Formula	Method	Remark	Formation energy [eV/atom]
amorphous As$_{23}$S$_{77}$	ML-r2SCAN+rVV10	a learned potential made the glass	0.02
amorphous Ga$_{5}$Te$_{60}$S$_{35}$	ML-r2SCAN+rVV10	a learned potential made the glass	0.03
amorphous 32.8Ga$_{2}$O$_{3}$·31.1In$_{2}$O$_{3}$·27.9SnO$_{2}$·8.2HfO$_{2}$	ML-r2SCAN+rVV10	a learned potential made the glass	-1.97
amorphous 66.7SiO$_{2}$·27.5CaO·5.8Al$_{2}$O$_{3}$	ML-r2SCAN+rVV10	a learned potential made the glass	-3.13
amorphous 29.7B$_{2}$O$_{3}$·55.1SiO$_{2}$·15.2Al$_{2}$O$_{3}$	ML-r2SCAN+rVV10	a learned potential made the glass	-2.82
amorphous Zr$_{54}$Hf$_{33}$B$_{13}$	ML-r²SCAN	a learned potential made the glass	-0.01
amorphous 78TiO$_{2}$·22B$_{2}$O$_{3}$	ML-r2SCAN+rVV10	a learned potential made the glass	-3.01
amorphous Co$_{54}$B$_{24}$P$_{22}$	ML-r²SCAN	a learned potential made the glass	-0.15
amorphous 46.6Ta$_{2}$O$_{5}$·47.3SiO$_{2}$·6.1La$_{2}$O$_{3}$	ML-r2SCAN+rVV10	a learned potential made the glass	-3.07
amorphous 77Al$_{2}$O$_{3}$·23Ta$_{2}$O$_{5}$	ML-r2SCAN+rVV10	a learned potential made the glass	-3.16
amorphous Zr$_{61}$Ir$_{32}$Ti$_{7}$	ML-r²SCAN	a learned potential made the glass	-0.59
amorphous Hf$_{0.62}$Al$_{0.38}$O$_{0.868}$N$_{0.628}$	ML-r2SCAN+rVV10	a learned potential made the glass	-2.67
amorphous Al59W30Zn11 oxide	ML-r2SCAN+rVV10	a learned potential made the glass	-2.68
amorphous Ga62Ti38 oxide	ML-r2SCAN+rVV10	a learned potential made the glass	-2.55
amorphous Hf56In44 oxide	ML-r2SCAN+rVV10	a learned potential made the glass	-2.94
amorphous Co74P21Ba5 oxide	ML-r2SCAN+rVV10	a learned potential made the glass	-2.05